Machine-learning estimates, not calculations

Crystal & Method & Remark & Work of interfacial separation [J/m^2] \\
\hline
P63/mmc Mg(0001) on P212121 BaGeO3(001) & ML-estimated r2SCAN+rVV10 & this method failed a lab check: work of separation & 0.67 \\
rock-salt NaH(100) on top of tetragonal Ba$_{2}$OTe(001) & ML-estimated r2SCAN+rVV10 & - & 0.26 \\